Rough figures, taken from calculations and perturbed at random

At the approximate HSE06 hybrid DFT level, the S_Si–S_Si center in silicon shows a binding energy (positive if they attract) (S_Si(+1) + S_Si(+1) → S_Si–S_Si(+2)) of 2.35 eV.